# ML estimates

ZrCrCu₂Si₄ (No. 99)
functional: ML-r2SCAN
Debye temperature: 575 K

Ti₂NbPB₈ (No. 191)
functional: ML-r2SCAN
Debye temperature: 1003 K

CaSi₂Sb₂O₈ (No. 2)
functional: ML-r2SCAN
Debye temperature: 372 K

YTiO₃F (No. 12)
functional: ML-r2SCAN
Debye temperature: 464 K